ML-HSE06 hybrid DFT predicts that monoclinic Cs5Na2La2TeAs5 (space group P2_1/c) has a predicted band gap of 1.41 eV.
ML-HSE06 hybrid DFT gives tetragonal CaHg2CdF8 (space group I-4m2) a predicted band gap of 4.02 eV.
ML-DD-r²SCANH with spin-orbit coupling predicts that orthorhombic AgHgGaTe3 (space group C222_1) has a predicted band gap of 0.70 eV.
ML-HSE06 hybrid DFT gives RbCsSn2O3 (space group R-3m) a predicted band gap of 1.65 eV.
ML-GW (G₀W₀@r²SCAN) gives orthorhombic MgNiMnO4 (space group Pmma) a predicted band gap of 2.17 eV.
ML-HSE06 hybrid DFT predicts that monoclinic CaCdCo2Br8 (space group Pm) has a predicted band gap of 3.82 eV.
ML-HSE06 hybrid DFT predicts that triclinic C16H10O10Cr2 (space group P-1) has a predicted band gap of 3.64 eV.
ML-GW (G₀W₀@HSE06) predicts that orthorhombic Be2CdTe2Se (space group Cmc2_1) has a predicted band gap of 3.54 eV.